Read every value below as a machine-learned estimate of what the stated method would give, not as a calculation or measurement. Some random noise has been added.

Entry for Pt at an interstitial site as a nearest neighbour of one Pt atom in place of a host Ge atom in SiGe (remark: all defects neutral): ML-predicted HSE06 binding energy = about 1.55 eV.
In this work, the pair binding energy (energy of the isolated neutral defects minus that of the neutral pair) for germanium containing interstitial Ag and one Sb atom in place of a host Ge atom as nearest neighbours at the ML-predicted HSE06 level is 0.1 eV.
Method: ML-predicted HSE06; property: binding energy (energy released when two neutral defects form a neutral pair); structure: a vacant Ge site directly beside a single Ni interstitial in SiGe, ordered as zinc blende (the real alloy is random); value: 3.1 eV.
When a single Ta interstitial next to interstitial Nb in silicon is treated with ML-predicted HSE06, the binding energy (drop in energy from two distant neutral defects to one neutral pair) is about 0.9 eV.
Based on ML-predicted HSE06, the binding energy (energy released when two neutral defects form a neutral pair) for a single Cl interstitial adjacent to an extra Na atom between lattice sites in Ge is estimated at 1.13 eV.
With exchange and correlation described by ML-predicted HSE06, the binding energy (drop in energy from two distant neutral defects to one neutral pair) for one Sr atom in place of a host Si atom immediately neighbouring Fe at an interstitial site in SiGe (F-43m) is 2.21 eV.
The ML-predicted HSE06 number for the total binding energy (fully separated minus clustered, neutral charge states throughout) of the vacancy-centred Be2As2V cluster in germanium is about 4.5 eV.
For interstitial Hf as a nearest neighbour of a single Nb atom replacing Si in Si (Fd-3m), the pair dissociation energy (energy needed to split the neutral pair into isolated neutral defects) at the ML-predicted HSE06 level of theory is about 1.9 eV.
The ML-predicted HSE06 functional places the pair dissociation energy (energy needed to split the neutral pair into isolated neutral defects) for an interstitial W atom with the Sr-on-Ge substitution as its nearest neighbour in SiGe, ordered as zinc blende (the real alloy is random) at 2.5 eV.
